Estimates, from a fitted model

Columns: ML-estimated enthalpy of formation [eV per atom]; ML-estimated shear modulus G [GPa]; ML-estimated elastic modulus E [GPa]; ML-estimated total thermal conductivity [W/(m K)]; ML-estimated bulk modulus [GPa]
BaLi2O2 | -2.4, 41.0, 100, 2.80, 71
CuO12SrTa4 | -2.9, 75, 200, 2.25, 174
Al4O8Ti | -3.4, 102, 270, 5.4, 166
FOSm | -4.2, 65, 170, 4.87, 131
Pr1.2Bi0.8Ru2O6.94 | -2.0, 65, 170, 2.18, 165
CdCu | -0.04, 28.7, 76, 167, 95
CaO2 | -2.3, 56, 140, 5.5, 109
Mg0.6Zn0.4O | -2.6, 99, 250, 6.8, 160